Calculated results with some random noise added

## polar orthorhombic HfO2 [Pca21], carbon-silicon pair (C_O–Si_Hf)
approximate HSE06 results
(4+/2+) level relative to the valence band maximum: 3.03 eV

## ordered Hf0.5Zr0.5O2 [Pc], strontium-tungsten pair (Sr_Hf–W_Hf), an ordered alloy
approximate HSE06 results
acceptor ionization energy (0/−): 3.32 eV

## monoclinic ZrO2, carbon-carbon pair (C_O–C_O)
approximate HSE06 results
remark: C_O–C_O(+6) may not be converged; a level of C_O–C_O may be missing
(6+/4+) level relative to the valence band maximum: 1.72 eV